Surrogate-model predictions (not simulated directly).

| Crystal | Space group | System | Functional | Remark | Result |
|---|---|---|---|---|---|
| SrHgTe2 | P3m1 | - | ML-HSE | - | predicted VBM–CBM gap 0.6 eV |
| amorphous Sb11As13Ga7Se69 | - | - | ML-HSE | a learned potential made the glass | predicted bandgap without tail states 1.8 eV |
| SrGeTeO6 | P312 | interstitial O, in the growth that favours it most | ML-r2SCAN with HSE06 band edges | further charges may be stable | midgap formation energy 3.0 eV |
| Pd5C3Bi | Amm2 | - | ML-r²SCAN | - | formation energy 0.0 eV atom⁻¹ |
| SnTi3Mn2O12(510) surface | No. 12 | from the bulk band edges | ML-r2SCAN+U | - | valence band maximum below the vacuum level 7.4 eV |
| Co2FeGe3 | No. 65 | - | ML-r²SCAN | - | formation energy 0.0 eV atom⁻¹ |
| amorphous 94.7SiO2-5.3Nb2O5 (mol%) | - | - | ML-r2SCAN with HSE06's shift | a learned potential made the glass; this method failed a lab check | predicted Tauc gap 5.3 eV |
| amorphous 60Al2O3-30.5B2O3-9.5ZrO2 (mol%) | - | - | ML-r²SCAN | a learned potential made the glass | static dielectric constant 7.5 |